# Neural-network predictions for real and hypothetical materials (not simulated directly)

## rhombohedral MgAg6F8 (No. 148), missing F atom (V_F)
ML-hybrid DFT (HSE06) results
remark: further charges may be stable
transition level ε(0/1+) measured from the VBM: 2.14 eV

## triclinic Be6Te9As14Se2 (No. 1), missing As atom (V_As), in the growth environment that most promotes this defect
ML-r²SCAN+rVV10 with HSE06 band edges results
remark: further charges may be stable
E_form (EF at midgap): 1.14 eV

## cubic MoMn (No. 221), (111) surface
ML-DFT-PBEsol results
electron work function: 4.20 eV

## tetragonal CoMg19O20 (No. 123)
ML-r²SCAN+U and HSE06 results
ion-clamped dielectric constant: 3.04